Estimates for ideal, clean interfaces

{"compound": "ZrSiO₄(100)/TaRuSb(110) junction", "method": "estimated r2SCAN+rVV10", "W_sep [J/m²]": 1.9}
{"compound": "Al(111)/NbO(110) (niobium monoxide structure) interface", "method": "estimated r2SCAN+rVV10", "remark": "this method has passed no lab check, and failed one on pairs that react", "W_sep [J/m²]": 2.9}
{"compound": "Bi(0001)/O-terminated PtCoO₂(0001) (delafossite structure) interface", "method": "estimated r2SCAN+rVV10", "remark": "this method has passed no lab check, and failed one on pairs that react", "W_sep [J/m²]": 1.5}
{"compound": "TlBiTe₂(0001)/Ag₂BaSnS₄(010) junction", "method": "estimated r2SCAN+rVV10", "W_sep [J/m²]": 0.3}
{"compound": "Ga₄GeO₈(20-1)/AlGaN₂(010) [wurtzite (10-10)] junction", "method": "estimated r2SCAN+rVV10", "W_sep [J/m²]": 1.1}
{"compound": "YCu₅(11-21)/Dy(10-10) junction", "method": "estimated r2SCAN+rVV10", "W_sep [J/m²]": 2.8}
{"compound": "Al(111)/Dy₂O₂Te(103) junction", "method": "estimated r2SCAN+rVV10", "remark": "this method failed a lab check: work of separation", "W_sep [J/m²]": 1}
{"compound": "Li(110)/V-terminated SrVO₃(001) (cubic perovskite structure) interface", "method": "estimated r2SCAN+rVV10", "remark": "this method has passed no lab check, and failed one on pairs that react", "W_sep [J/m²]": 2.2}